However they are worded, all statements below give machine-learned estimates of the named method's results, not calculations or measurements. Some random noise has been added.

The short answer is that the ML-estimated HSE binding energy (positive if they attract) (between neutral defects) for a substitutional Si atom paired with an interstitial N atom (Si_Ge–N_i) in diamond-cubic Ge is about 1.0 eV.
ML-estimated HSE Eb (energy cost of separating the pair) for neutral pair from neutral constituents for a nearest-neighbor Sr_Si–Hf_Si pair in elemental silicon-I: about 2.3 eV.
Question: For a Mn–Mn defect pair ($\mathrm{Mn_{Si}}$–$\mathrm{Mn_{i}}$) in zincblende GeSi (atomically ordered alloy), what is the binding energy (positive if they attract) (between neutral defects) in ML-estimated HSE? Answer: about 2.1 eV.
System: a single Al interstitial added to the N4V cluster in diamond cubic Si (Fd-3m); functional: ML-estimated HSE; sequential binding energy (energy with which the preformed neutral cluster holds one further neutral interstitial): 1.38 eV.
If you need the binding energy Eb (neutral defects, positive if bound) for the Se_Ge–N_Ge pair in diamond-cubic germanium (Fd-3m), ML-estimated HSE gives 2.4 eV.
